# Output of a DFT surrogate for real and hypothetical materials

W3OsBe3Sc3C12 (space group No. 2), (01-1) facet by ML-DFT-r2SCAN => γ_surf 1.68 J/m2
Yb3Ge5 on ZnO(000-1) by ML-DFT-r2SCAN => specific interface energy γi -2.47 J/m2
Nb2SbO7F (space group Cmmm), (010) surface by ML-DFT-r2SCAN => γ_surf 0.58 J/m2
Ir3Al/a-HfO2 interface by ML-DFT-r2SCAN (remark: a learned potential made the glass) => unrelaxed W_sep 2.59 J/m2
Sn7GaAg (space group No. 215) by ML-r2SCAN+rVV10 => shear modulus G 20.5 GPa
PdRh on amorphous HfO2 by ML-DFT-r2SCAN (remark: a learned potential made the glass; this method failed a lab check) => effective work function 4.79 eV
SrZnPF (space group P4/nmm), O on F's site by ML-DFT-HSE06 (remark: further charges may be stable) => acceptor ionization energy (0/-) 0.02 eV
Sr6Bi7O21 (space group R-3) by ML-DFT-r2SCAN => shear modulus G 58 GPa
Fe5O8 (space group P63/m), (12-31) surface by ML-RPBE => RPBE ΔE_ads(*O) 2.27 eV
a-(La2O3)0.77(HfO2)0.23 by ML-r2SCAN+rVV10 (remark: a learned potential made the glass) => per-atom formation energy -3.70 eV atom⁻¹
Ga4Mg4Te3Se3S4 (space group No. 2) by ML-DFT-HSE06 => predicted band gap Eg 2.16 eV
Ca5ScAg6 (space group Cmmm), (021) surface by ML-DFT-r2SCAN => adsorption energy of NH3 calculated with the r²SCAN functional -0.85 eV
c-BN(110) contacted by NbRh by ML-DFT-r2SCAN => specific interface energy γi 3.57 J/m2
InIr2P2 (space group No. 139), (114) facet by ML-DFT-r2SCAN => work function Φ 4.62 eV
ScNiCu2 (space group R-3m), (201) surface by ML-DFT-r2SCAN => work function Φ 3.83 eV
a-(HfO2)0.788(La2O3)0.127(Sc2O3)0.085 by ML-r2SCAN+rVV10 (remark: a learned potential made the glass) => per-atom formation energy -3.77 eV atom⁻¹